Neural-network predictions for known or invented materials (not first-principles results):

Calculations on La2W2O7 (Pnnm) with ML-r2SCAN+U shifted to the HSE06 gap yield an optical absorption coefficient for vertical transitions at a wavelength of 589 nm of 7.4 per μm.

With ML-r2SCAN shifted to the HSE06 gap, we obtain for KAgO2 (Pmmm) an optical absorption coefficient for vertical transitions at a wavelength of 589 nm of 0.0 per μm.

Calculations on MnAg2Sn4Ge3S13 (C2) with ML-r2SCAN shifted to the HSE06 gap yield an optical absorption coefficient for vertical transitions at a wavelength of 589 nm of 2.5 per μm.

Calculations on N2H2O4 (P21/c) with ML-r2SCAN+rVV10 shifted to the HSE06 gap yield an optical absorption coefficient for vertical transitions at a wavelength of 589 nm of 0.0 per μm.

Calculations on NaRh(CO3)2 (R-3) with ML-r2SCAN shifted to the HSE06 gap yield an optical absorption coefficient for vertical transitions at a wavelength of 589 nm of 0.0 per μm.

With ML-r2SCAN shifted to the HSE06 gap, we obtain for Cu3(VO4)2 (P-1) an optical absorption coefficient for vertical transitions at a wavelength of 589 nm of 0.0 per μm.

With ML-r2SCAN shifted to the HSE06 gap, we obtain for Ra2SrV2O8 (R-3m) an optical absorption coefficient for vertical transitions at a wavelength of 589 nm of 0.0 per μm.

With ML-r2SCAN shifted to the HSE06 gap, we obtain for VF3 (Fm-3m) an optical absorption coefficient for vertical transitions at a wavelength of 589 nm of 0.0 per μm.

With ML-r2SCAN+rVV10 shifted to the HSE06 gap, we obtain for Cs4Cu2BiSi (Amm2) an optical absorption coefficient for vertical transitions at a wavelength of 589 nm of 19.0 per μm.

With ML-r2SCAN shifted to the HSE06 gap, we obtain for Cs2Ba3Cu5As3S11 (P1) an optical absorption coefficient for vertical transitions at a wavelength of 589 nm of 0.1 per μm.

With ML-r2SCAN shifted to the HSE06 gap, we obtain for K3LaAl2F12 (P-4) an optical absorption coefficient for vertical transitions at a wavelength of 589 nm of 0.0 per μm.

Calculations on Rb2LiTaSe4 (Cmcm) with ML-r2SCAN+rVV10 shifted to the HSE06 gap yield an optical absorption coefficient for vertical transitions at a wavelength of 589 nm of 0.0 per μm.